ML-r2SCAN+rVV10 with HSE06 band edges gives hexagonal Mg(10-10)/orthorhombic Al$_{4}$CO$_{4}$(010), coincidence cell 2 (remark: this method failed a lab check) an electron barrier of 1.28 eV.
ML-r2SCAN+rVV10 gives the (101) surface of LiAlGaSbTe4P4 (P2/m) a surface energy of 0.35 J/m².
an ML model of the study of adsorption in HSE06 (starting from r2SCAN's structures) gives NiGa$_{2}$Se$_{4}$(100) surface (C2/m, #12) an adsorption energy of H by HSE06 of 0.92 eV.
ML-r2SCAN predicts that amorphous Ti32Si5S54Se9 (remark: a learned potential made the glass) has a static dielectric constant of 18.8.
ML-r2SCAN predicts that the point defect $\mathrm{V_{N}}^{×}$ in HfTi$_{2}$GeN (Cmcm, #63) (μ_N at the N-rich limit) has a defect formation energy of 4.55 eV.
ML-r2SCAN with hybrid band edges predicts that the a-Zn$_{0.6}$Al$_{0.4}$O$_{1.5}$/GaN interface (remark: a learned potential made the glass; this method failed a lab check) has an electron barrier of 0.88 eV.
ML-r2SCAN predicts that NaLiSiAs$_{3}$ (P-3m1, #164) has an energy of formation of -0.42 eV per atom.
ML-r2SCAN+rVV10 gives YZnCl$_{5}$ (C2/c, #15) a hole mass of 2.73 m_e.